Estimates for ideal, clean interfaces

| compound | functional | ideal work of separation [J m⁻²] |
|---|---|---|
| cubic LaAlO3 (110) covered by cubic KHgF3 (110) | ML-predicted r2SCAN+rVV10 | 1.88 |